Estimates, from a fitted model

For each compound: ML-estimated melting temperature [K]; ML-estimated formation enthalpy [eV atom⁻¹]; ML-estimated thermal conductivity [W/(m K)]; ML-estimated thermal expansion coefficient [10⁻⁶/K]; ML-estimated Debye characteristic temperature [kelvins]
IKO2: 744, -1.08, 1.51, 34.2, 193
Pt5I3: 1064, -0.06, 10.9, 15.4, 135
Cd17Dy2: 935, -0.19, 32.6, 22.5, 218
Ni3Ga2H12: 533, 0.02, 14.1, 20.5, 402
MnAs2S5: 714, -0.37, 2.72, 16.6, 213
CsTcO4: 816, -1.78, 1.55, 43.4, 170
SiWO4: 1660, -2.48, 8.9, 5.2, 535
Sc5Sb3Te3: 1760, -1.25, 4.59, 12.5, 252